Approximate values from a learned model for possibly hypothetical materials:

Within ML-r2SCAN meta-GGA, Ti₂Pt₂ZnSb (I-42d) is found to have an energy harvesting figure of merit in the optimum orientation of 0.5 GPa.
Sr₄W₆O₁₂S (I-43m) was studied in ML-r2SCAN meta-GGA, where its energy harvesting figure of merit in the optimum orientation equals 1.6 GPa.
Within ML-r2SCAN meta-GGA, Li₃O(NO₂) (I4cm) is found to have an energy harvesting figure of merit in the optimum orientation of 0.5 GPa.
AlWBO₆ (P2₁) was studied in ML-r2SCAN meta-GGA, where its energy harvesting figure of merit in the optimum orientation equals 4.1 GPa.
Within ML-r2SCAN meta-GGA, Na₂MgSi₃O₈ (P2₁) is found to have an energy harvesting figure of merit in the optimum orientation of 0.3 GPa.
Within ML-r2SCAN+rVV10 and r2SCAN, Ba4Ca4MgCd3Sb4P4 (P1) is found to have an energy harvesting figure of merit in the optimum orientation of 0.6 GPa.
Within ML-r2SCAN and HSE06, La4MnOSe6 (P63mc) is found to have an energy harvesting figure of merit in the optimum orientation of 1.4 GPa.
CuBe₂AlS₄ (I-42m) was studied in ML-r2SCAN meta-GGA, where its energy harvesting figure of merit in the optimum orientation equals 0.3 GPa.